Be–amorphous SiO₂ interface; ML-r²SCAN (remark: a learned potential made the glass); unrelaxed work of separation: 1.8 J/m²
Cu₃Tc–amorphous ZrO₂ interface, interfacial oxygen 2 nm⁻²; ML-r²SCAN (remark: a learned potential made the glass); unrelaxed work of separation: 2.1 J/m²
crystalline HfN on amorphous HfO2; ML-r²SCAN (remark: a learned potential made the glass); unrelaxed work of separation: 2.8 J/m²
largely disordered CaCr–amorphous ZrO₂ interface, interfacial oxygen 7 nm⁻²; ML-r²SCAN (remark: a learned potential made the glass); unrelaxed work of separation: 3.4 J/m²
crystalline BeTiN₂–amorphous HfO₂ interface, interfacial oxygen 4.5 nm⁻²; ML-r²SCAN (remark: a learned potential made the glass); unrelaxed work of separation: 4.5 J/m²
Al₃Zn–amorphous Al₂O₃ interface; ML-r²SCAN (remark: a learned potential made the glass); unrelaxed work of separation: 1.6 J/m²
AlHf on amorphous SiO2; ML-r²SCAN (remark: a learned potential made the glass); unrelaxed work of separation: 1.6 J/m²
V3W on amorphous Al2O3; ML-r²SCAN (remark: a learned potential made the glass); unrelaxed work of separation: 3.0 J/m²
largely disordered Ca₃Sc–amorphous HfSiO₄ interface; ML-r²SCAN (remark: a learned potential made the glass); unrelaxed work of separation: 3.3 J/m²
Nb₃Cr–amorphous SiO₂ interface; ML-r²SCAN (remark: a learned potential made the glass); unrelaxed work of separation: 2.2 J/m²
crystalline MoZr–amorphous HfSiO₄ interface, interfacial oxygen 4.5 nm⁻²; ML-r²SCAN (remark: a learned potential made the glass); unrelaxed work of separation: 2.2 J/m²
PdSb–amorphous ZrO₂ interface; ML-r²SCAN (remark: a learned potential made the glass); unrelaxed work of separation: 0.2 J/m²
crystalline IrW–amorphous HfO₂ interface; ML-r²SCAN (remark: a learned potential made the glass); unrelaxed work of separation: 2.9 J/m²
AlAu–amorphous HfO₂ interface, interfacial oxygen 4.5 nm⁻²; ML-r²SCAN (remark: a learned potential made the glass); unrelaxed work of separation: 3.5 J/m²
crystalline Os₃Mo–amorphous HfO₂ interface; ML-r²SCAN (remark: a learned potential made the glass); unrelaxed work of separation: 2.1 J/m²
Mg₃Hf–amorphous ZrO₂ interface; ML-r²SCAN (remark: a learned potential made the glass); unrelaxed work of separation: 2.1 J/m²